Throughout this document, values are a machine-learned model's estimates of what the named functional would produce, not calculations or measurements. Some random noise has been added.

System: the first-neighbour pair formed by Mo at an interstitial site and an extra H atom between lattice sites in zinc-blende BAs; functional: ML-HSE06; binding energy (neutral pair relative to its separate neutral parts, positive if bound): 1.3 eV.
Q: What is the ML-HSE06 pair binding energy (neutral charge states, negative if unbound) for a vacancy left by a missing Mo atom immediately neighbouring an extra N atom between lattice sites in bulk 2H-MoS2? A: 2.7 eV.
Using ML-HSE06, we find that the pair binding energy (energy of the isolated neutral defects minus that of the neutral pair) for substitutional Zn on the Al site directly beside substitutional Si on the As site in AlAs is 0.54 eV.
If you need the pair binding energy (energy of the isolated neutral defects minus that of the neutral pair) for the nearest-neighbour configuration of an interstitial Zr atom and a single Se atom replacing O in SiO2, ML-HSE06 gives 0.2 eV.
The neutral-pair binding energy (positive when the pair is more stable than its separate neutral parts) obtained with ML-HSE06 for the Sc-on-Ti substitution with Li substituting for Ti as its nearest neighbour in rutile TiO2 is -0.7 eV.
If ML-HSE06 is used for In0.5Ga0.5As, with In and Ga in alternate (001) planes (the real alloy is mostly random) containing an extra Au atom between lattice sites and an interstitial W atom as nearest neighbours, the resulting binding energy (cost of moving the two defects far apart, all species neutral) is 1.04 eV.
Based on ML-HSE06, the pair stabilization energy (energy saved by combining two neutral defects into a neutral complex) for the nearest-neighbour pair of an extra Mo atom between lattice sites and a vacant Zn site in ZnS is estimated at 5.7 eV.
Modelling the nearest-neighbour pair of Te on the S sublattice and the Sb-on-S substitution in monolayer MoS2 with ML-HSE06, one finds that the binding energy (separated minus paired, all defects neutral) is 0.2 eV.
Our ML-HSE06 estimate of the pair binding strength (energy by which the neutral pair lies below its separate neutral constituents) for the Zn_i defect and the H-on-Sb substitution side by side in GaSb is 3.0 eV.
Estimated pair binding energy (neutral charge states, negative if unbound) for InGaZnO4 (P2/m) with the Ca_Zn substitutional defect sitting right next to the Si-on-In substitution (ML-HSE06): 0.60 eV.
If ML-HSE06 is used for a defect pair in CaF2 with Cl substituting for F next to Sb occupying one F site, the resulting pairing energy (isolated neutral defects minus neutral pair, positive if bound) is -0.2 eV.
Note that the ML-HSE06 defect-pair binding energy for an extra Mo atom between lattice sites directly beside the Bi_O substitutional defect in bixbyite In2O3 (remark: all defects neutral) is 1.1 eV.
The predicted pairing energy (isolated neutral defects minus neutral pair, positive if bound) for Pt occupying one La site with the Pd_i defect as its nearest neighbour in LaAlO3 (R-3c), using ML-HSE06, is 3.3 eV.
